Cd₂GeSe₄ [I-42m] by ML-r2SCAN -> predicted band gap 1.70 eV